melt-quenched amorphous Zr₀.₃₅Hf₀.₂₉La₀.₂₂Mg₀.₁₄O₁.₇₅ was studied in ML-DFT (r2SCAN) (remark: a learned potential made the glass), where its low-frequency dielectric constant equals 22.

Within ML-DFT (r2SCAN), melt-quenched amorphous Sn₀.₅₅Hf₀.₃₂Al₀.₀₈B₀.₀₅O₁.₉₄ (remark: a learned potential made the glass) is found to have a low-frequency dielectric constant of 15.

Within ML-DFT (r2SCAN), amorphous Hf42Ti40Si10Y8 oxide (remark: a learned potential made the glass) is found to have a low-frequency dielectric constant of 20.

Within ML-DFT (r2SCAN), melt-quenched amorphous In₀.₅₇Y₀.₁₅Mg₀.₁₅Sn₀.₁₃O₁.₄₉ (remark: a learned potential made the glass) is found to have a low-frequency dielectric constant of 16.

amorphous Zn83W17 oxide was studied in ML-DFT (r2SCAN) (remark: a learned potential made the glass), where its low-frequency dielectric constant equals 14.

melt-quenched amorphous Ta₀.₅₄Zr₀.₂₅Mg₀.₂₁O₂.₀₆ was studied in ML-DFT (r2SCAN) (remark: a learned potential made the glass), where its low-frequency dielectric constant equals 19.

melt-quenched amorphous W₀.₅₂Se₀.₃S₀.₁₈ was studied in ML-DFT (r2SCAN) (remark: a learned potential made the glass), where its low-frequency dielectric constant equals 16.

melt-quenched amorphous Sb₀.₄₅Ge₀.₃₁As₀.₂₄ was studied in ML-DFT (r2SCAN) (remark: a learned potential made the glass), where its low-frequency dielectric constant equals 30.

melt-quenched amorphous Bi₀.₇₅Te₀.₂₅O₁.₆₃ was studied in ML-DFT (r2SCAN) (remark: a learned potential made the glass), where its low-frequency dielectric constant equals 27.

Within ML-DFT (r2SCAN), melt-quenched amorphous hafnium strontium gallium oxynitride (Hf₀.₃₆Sr₀.₃₄Ga₀.₃O₀.₆₁₉N₀.₅₉₄) (remark: a learned potential made the glass) is found to have a low-frequency dielectric constant of 16.

amorphous In58Sn42 oxide was studied in ML-DFT (r2SCAN) (remark: a learned potential made the glass), where its low-frequency dielectric constant equals 16.

Within ML-DFT (r2SCAN), melt-quenched amorphous Bi₀.₈₃Zr₀.₁Hf₀.₀₇O₁.₅₈ (remark: a learned potential made the glass) is found to have a low-frequency dielectric constant of 26.

Within ML-DFT (r2SCAN), melt-quenched amorphous Hf₀.₃₅Y₀.₃Al₀.₂₅Sc₀.₁O₁.₆₈ (remark: a learned potential made the glass) is found to have a low-frequency dielectric constant of 17.

melt-quenched amorphous Ba₀.₇₄Si₀.₂₆O₁.₂₆ was studied in ML-DFT (r2SCAN) (remark: a learned potential made the glass), where its low-frequency dielectric constant equals 15.

melt-quenched amorphous aluminum silicon oxynitride (Al₀.₆₉Si₀.₃₁O₀.₉₃₄N₀.₄₈₁) was studied in ML-DFT (r2SCAN) (remark: a learned potential made the glass), where its low-frequency dielectric constant equals 8.

melt-quenched amorphous Te₀.₄₆Sc₀.₂₈Se₀.₂₆ was studied in ML-DFT (r2SCAN) (remark: a learned potential made the glass), where its low-frequency dielectric constant equals 23.

Within ML-DFT (r2SCAN), amorphous Zr54Y46 oxynitride with 16% N (remark: a learned potential made the glass) is found to have a low-frequency dielectric constant of 23.

melt-quenched amorphous Y₀.₅₈P₀.₂₁B₀.₂₁O₁.₇₁ was studied in ML-DFT (r2SCAN) (remark: a learned potential made the glass), where its low-frequency dielectric constant equals 12.

amorphous Si70In21Sc9 oxide was studied in ML-DFT (r2SCAN) (remark: a learned potential made the glass), where its low-frequency dielectric constant equals 6.6.

Within ML-DFT (r2SCAN), melt-quenched amorphous Se₀.₄₉Ge₀.₃₁Te₀.₁₄S₀.₀₆ (remark: a learned potential made the glass) is found to have a low-frequency dielectric constant of 10.

amorphous Ge63Y25Al12 oxide was studied in ML-DFT (r2SCAN) (remark: a learned potential made the glass), where its low-frequency dielectric constant equals 10.

amorphous Si78Sr22 oxynitride with 80% N was studied in ML-DFT (r2SCAN) (remark: a learned potential made the glass), where its low-frequency dielectric constant equals 10.

Within ML-DFT (r2SCAN), amorphous Si58Lu24P18 oxide (remark: a learned potential made the glass) is found to have a low-frequency dielectric constant of 5.8.

Within ML-DFT (r2SCAN), amorphous Te70Mo13Bi10Ta7 oxide (remark: a learned potential made the glass) is found to have a low-frequency dielectric constant of 25.

Within ML-DFT (r2SCAN), melt-quenched amorphous Y₀.₆Hf₀.₄O₁.₇ (remark: a learned potential made the glass) is found to have a low-frequency dielectric constant of 19.

melt-quenched amorphous hafnium silicon oxynitride (Hf₀.₉₁Si₀.₀₉O₀.₈N₀.₈) was studied in ML-DFT (r2SCAN) (remark: a learned potential made the glass), where its low-frequency dielectric constant equals 23.

amorphous Al51Te30Hf19 oxide was studied in ML-DFT (r2SCAN) (remark: a learned potential made the glass), where its low-frequency dielectric constant equals 13.

a-Si0.78Sr0.18P0.04Ox was studied in ML-DFT (r2SCAN) (remark: a learned potential made the glass), where its low-frequency dielectric constant equals 5.6.

Within ML-DFT (r2SCAN), melt-quenched amorphous Te₀.₈₅Ge₀.₁₁As₀.₀₄ (remark: a learned potential made the glass) is found to have a low-frequency dielectric constant of 33.

melt-quenched amorphous S₀.₃₅Ge₀.₃₁Si₀.₂₁La₀.₁₃ was studied in ML-DFT (r2SCAN) (remark: a learned potential made the glass), where its low-frequency dielectric constant equals 18.

amorphous Nb56Al44 oxide was studied in ML-DFT (r2SCAN) (remark: a learned potential made the glass), where its low-frequency dielectric constant equals 15.

Within ML-DFT (r2SCAN), amorphous Si63Co37 oxide (remark: a learned potential made the glass) is found to have a low-frequency dielectric constant of 5.6.